Surrogate-model predictions

Compound  Symmetry  System  Functional  Binding energy of the complex (neutral defects, positive if bound) [eV]
bixbyite In2O3  Ia-3  Ca-for-In substitution next to a C-for-O substitution  estimated DFT-HSE06  3.17